Surrogate-model predictions

At the estimated DFT-HSE06 level, a Li-for-Si substitution adjacent to a Te-for-N substitution in β-trisilicon tetranitride (remark: shallow levels aren't counted) shows a charge-state transition level (+3/+2) referenced to the VBM of 0.27 eV.
According to ML-estimated DFT-HSE06, a N-for-As substitution adjacent to interstitial Mn in aluminium arsenide (remark: shallow levels aren't counted) has a charge-state transition level (0/-1) referenced to the VBM of 2 eV.
At the ML-predicted DFT-HSE06 level, a Be-for-La substitution adjacent to a C-for-La substitution in hexagonal lanthanum sesquioxide (space group P-3m1, no. 164) (remark: shallow levels aren't counted) shows a charge-state transition level (+2/+1) referenced to the VBM of 1.2 eV.
At the ML-estimated DFT-HSE06 level, a Ga-for-N substitution adjacent to interstitial Na in h-boron nitride (space group P6$_{3}$/mmc, no. 194) (remark: shallow levels aren't counted) shows a charge-state transition level (+3/+2) referenced to the VBM of 0.09 eV.